Predictions of a model fitted to DFT for materials that may not exist (not first-principles results):

Calculations on Al$_{0.6875}$Ga$_{0.3125}$As$_{0.25}$P$_{0.625}$Sb$_{0.125}$/GaAs$_{0.4375}$P$_{0.5625}$ on GaAs(001) with ML-HSE06 + SOC (remark: this method failed a lab check) yield a hole barrier from the first layer into the second of -0.22 eV.
With ML-HSE06 + SOC, we obtain for GaAs$_{0.0625}$Sb$_{0.9375}$/Zn$_{0.3125}$Mg$_{0.6875}$Te on InP(110) (remark: this method failed a lab check) a hole barrier from the first layer into the second of 1.20 eV.
Calculations on In$_{0.375}$Al$_{0.125}$Ga$_{0.5}$As$_{0.9375}$P$_{0.0625}$/In$_{0.25}$Al$_{0.75}$P on GaAs$_{0.4375}$Sb$_{0.5625}$(110) with ML-HSE06 + SOC (remark: this method failed a lab check) yield a hole barrier from the first layer into the second of 0.55 eV.
With ML-HSE06 + SOC, we obtain for GaAs$_{0.375}$P$_{0.5}$Sb$_{0.125}$/AlP on Al$_{0.0625}$Ga$_{0.9375}$P(001) (remark: this method failed a lab check) a hole barrier from the first layer into the second of 1.31 eV.
Calculations on InP/Al0.0625Ga0.9375P on GaAs(001) with ML-HSE06 + SOC (remark: this method failed a lab check) yield a hole barrier from the first layer into the second of 0.04 eV.
Calculations on GaAs$_{0.75}$P$_{0.25}$/AlAs on InP(001) with ML-HSE06 + SOC (remark: this method failed a lab check) yield a hole barrier from the first layer into the second of 0.54 eV.
With ML-HSE06 + SOC, we obtain for Si$_{0.15625}$Ge$_{0.84375}$/In$_{0.125}$Al$_{0.875}$P on Si$_{0.375}$Ge$_{0.625}$(001) (remark: this method failed a lab check) a hole barrier from the first layer into the second of 1.40 eV.
Calculations on MgS$_{0.75}$Te$_{0.25}$/Al$_{0.25}$Ga$_{0.75}$As$_{0.375}$Sb$_{0.625}$ on AlAs(110) with ML-HSE06 + SOC (remark: this method failed a lab check) yield a hole barrier from the first layer into the second of -1.95 eV.